Crystal & Space group & Functional & Predicted band gap [eV] \\
\hline
Ca2Sc3NiMo8PdN17 & P4/mmm & ML-HSE & 0.0 \\
strontium yttrium protactinium phosphide (Sr2YPaP4) & #10 & ML-HSE & 0.8 \\